Learned estimates of DFT results (not simulated directly).

ML-r²SCAN run on Zn3CaSi2 (C2/m) finished: interband ε2 (2 eV) = 25
ML-r²SCAN run on ScRu3Ga2 (Cmmm) finished: interband ε2 (2 eV) = 12
ML-r²SCAN run on Pd4Zn2Sr3 (C2/m) finished: interband ε2 (2 eV) = 10
ML-r²SCAN run on ZnNiPr2 (Amm2) finished: interband ε2 (2 eV) = 18
ML-r²SCAN run on NiZr4N2S (P-6m2) finished: interband ε2 (2 eV) = 16
ML-r²SCAN run on YMg2Ni9 (P4/mmm) finished: interband ε2 (2 eV) = 21
ML-r²SCAN run on NbTaTe3 (P21/m) finished: interband ε2 (2 eV) = 11
ML-r²SCAN run on Rh3HfSc2 (Cmmm) finished: interband ε2 (2 eV) = 10
ML-r2SCAN+rVV10 run on BaEuRh2Si2 (P4mm) finished: interband ε2 (2 eV) = 12
ML-r²SCAN run on SnAgMg2 (P4/mmm) finished: interband ε2 (2 eV) = 16
ML-r²SCAN run on MgScHo (Pnma) finished: interband ε2 (2 eV) = 16
ML-r²SCAN run on AuSc6YLa (R3) finished: interband ε2 (2 eV) = 19